Estimated by a model fitted to DFT

| formula | theory | interfacial work of separation [J/m²] |
|---|---|---|
| P63/mmc Tc(0001) on I4/mmm WSi2(001) | ML-r2SCAN+rVV10 | 4.5 |